A fitted model's guesses for known or invented materials (not simulated directly)

Ni$_{5}$AlSn [P4/mmm] was studied in ML-r²SCAN, where its imaginary part of the dielectric function at 633 nm equals 19.3.